Estimated by a model fitted to DFT

| compound | method | remark | work of separation [J/m²] |
|---|---|---|---|
| film of tetragonal NbP(001) on cubic CdS(110) | ML-predicted r2SCAN+rVV10 | this method failed a lab check: work of separation | 2.26 |
| film of hexagonal CrSb(10-10) on hexagonal Tm(10-10) | ML-predicted r2SCAN+rVV10 | - | 2.59 |
| P4/mmm PdHg(101) on Pm-3n Mo3Ge(100) | ML-predicted r2SCAN+rVV10 | - | 2.78 |
| film of cubic K₂SnCl₆(100) on rhombohedral BaSiF₆(10-10) | ML-predicted r2SCAN+rVV10 | - | 0.49 |
| film of CsCl-type TbZn(111) on trigonal MgI₂(0001) | ML-predicted r2SCAN+rVV10 | this method failed a lab check: work of separation | 0.7 |
| P63/mmc Hf2S(0001) on P-6m2 MoC(11-20) | ML-predicted r2SCAN+rVV10 | - | 4.83 |
| film of orthorhombic Pt₃Ge₂(101) on orthorhombic CuSbS₂(100) | ML-predicted r2SCAN+rVV10 | this method failed a lab check: work of separation | 1.16 |
| Pnma TiB(210) on Fm-3m CaS(100) | ML-predicted r2SCAN+rVV10 | this method failed a lab check: work of separation | 1.19 |